Values estimated by a neural network for possibly hypothetical materials (not simulated directly):

MgCr₂O₇ [Pa3̄] / ML-r²SCAN / rigidity modulus 22.3 GPa
Fd-3m YRh2(100) on Fm-3m SrO(100) / ML-r2SCAN+rVV10 (remark: this method failed a lab check) / ideal work of separation 1.37 J m⁻²
In₀.₆₂₅Ga₀.₃₇₅As₀.₈₇₅Sb₀.₁₂₅–In₀.₃₇₅Al₀.₆₂₅As₀.₇₅P₀.₂₅ heterointerface on a (001) InP substrate / ML-HSE06 + SOC (remark: this method failed a lab check) / Ec(In₀.₃₇₅Al₀.₆₂₅As₀.₇₅P₀.₂₅) - Ec(In₀.₆₂₅Ga₀.₃₇₅As₀.₈₇₅Sb₀.₁₂₅) 0.85 eV
non-crystalline (SiO₂)₀.₅₉₂(Al₂O₃)₀.₂₇₅(Sc₂O₃)₀.₁₃₄ / ML-r²SCAN (remark: a learned potential made the glass) / predicted energy gap including band tails 4.30 eV
ordered Sc₄Sb₀.₇₅As₀.₂₅Au [I4/mmm] / ML-r²SCAN / ΔEf -0.78 eV/atom
non-crystalline (Ga₂O₃)₀.₂₂(SnO₂)₀.₄₂₈(ZnO)₀.₃₁₄(In₂O₃)₀.₀₃₈ / ML-r2SCAN with HSE06's shift (remark: a learned potential made the glass; this method failed a lab check) / predicted Tauc gap energy ET 2.48 eV
Be₃Rh gate on amorphous HfSiO₄ / ML-r²SCAN (remark: a learned potential made the glass) / work of separation W_sep without relaxation 2.40 J m⁻²
AgZn₂InS₄ [I4̄], tin-for-indium substitution / ML-r2SCAN+rVV10 with HSE06 band edges (remark: further charges may be stable) / (+1/0) defect level above the top of the valence band 1.80 eV
SrZr₄(AsO₄)₆ [R3̄], iodine-for-oxygen substitution / ML-HSE (remark: further charges may be stable) / (+1/0) defect level above the top of the valence band 3.76 eV
Pd5Ag2Te [I4mm], (112) surface / ML-r²SCAN / workfunction 4.63 eV
InGa₂Se₄ [Cmmm] / ML-HSE / predicted band gap Eg 0.03 eV
In₀.₀₆₂₅Al₀.₉₃₇₅As₀.₃₁₂₅Sb₀.₆₈₇₅–GaSb heterointerface on a (001) Zn₀.₂₅Cd₀.₇₅Se substrate / ML-HSE06 + SOC (remark: this method failed a lab check) / Ec(GaSb) - Ec(In₀.₀₆₂₅Al₀.₉₃₇₅As₀.₃₁₂₅Sb₀.₆₈₇₅) -0.09 eV
Ir₃Pt₂P₂ [I4₁/amd] / ML-r2SCAN+rVV10 / ΔEf -0.39 eV/atom
CuGaTeSe [I212121], F on Te's site / an ML model of the study of a defect (r2SCAN+rVV10, against HSE06's band edges) (remark: further charges may be stable) / mid-gap defect formation energy in the most favourable chemical-potential limit 1.86 eV
Gd₂(BO₃)F₃ [P2₁/c] / ML-HSE / predicted band gap Eg 7.27 eV
LaScO3/YIn0.5Lu0.5O3 on KTaO3(001) / an ML model of a dielectric-dependent hybrid + SOC (remark: this method failed a lab check) / Ec(YIn₀.₅Lu₀.₅O₃) - Ec(LaScO₃) -0.24 eV
interface between V(110) and PdCoO₂(011̄1) (delafossite structure) / ML-r2SCAN+rVV10 (remark: this method failed a lab check) / ideal work of separation 4.71 J m⁻²
monolayer MoSe2 on TaS2 / ML-r2SCAN+rVV10 / ideal work of separation (unrelaxed) 0.35 J m⁻²
CsTlEr4Ta2W4O24 [C2] / ML-PBE0 / static relative permittivity 15.7
BeHf gate on amorphous HfSiO₄ / ML-r²SCAN (remark: a learned potential made the glass; this method failed a lab check) / effective gate work function φm,eff 3.88 eV
Au2Ga2Sb [P-3m1] / ML-r²SCAN / intrinsic resistivity at 300 K 22.6 μΩ-cm
NaLi₂CeSb₂ [Fmm2] / ML-r²SCAN / isotopically pure average lattice thermal conductivity at 300 K (r2SCAN, BTE) 2.79 W/m-K
SrCoSi [P4/nmm], pair of Co_Si and Si_Co antisite defects, charge: 0 / ML-r2SCAN+rVV10 / total energy change on exchanging the positions of two nearby atoms 3.37 eV
Ba₅Ga₂CoSb₂O₁₄ [Cmm2] / ML-r²SCAN / bulk modulus B0 125 GPa
solid solution of lanthanum in palladium at a temperature of 550 K / ML-r²SCAN / free energy change per solute atom on segregation from the bulk to grain boundaries -0.96 eV
Sc₆CrO₁₂ [R3̄] / ML-r2SCAN+rVV10 / rigidity modulus 70 GPa
SrNpO3 [Imma], temperature: 300 / ML-r²SCAN / isotopically pure average lattice thermal conductivity at 300 K (r2SCAN, BTE) 2.94 W/m-K
KLiSO₃·2H₂O [Cm] / ML-r²SCAN / high-frequency relative permittivity 2.31
bilayer AuBr / ML-r2SCAN+rVV10 (remark: this method failed a lab check) / W_sep 0.255 J m⁻²
PbMoS₄ [Pbcm] / ML-r²SCAN / high-frequency relative permittivity 9.7
Cd₄MnBi₂ [I4/mcm], neutral bismuth monovacancy, Bi-rich limit / ML-r²SCAN / formation enthalpy 0.96 eV
ZrB₂(112̄0)/MnGa(001) junction / ML-r2SCAN+rVV10 (remark: this method failed a lab check) / ideal work of separation 4.05 J m⁻²